Learned estimates of DFT results for real and hypothetical materials.

CuMgCdInSe4 in I-4 by ML-r2SCAN+rVV10 → estimated VBM–CBM gap 0.74 eV
orthorhombic TlCo$_2$La$_2$(010) surface in Cmmm by ML-RPBE → *CO adsorption energy ΔE from RPBE -1.46 eV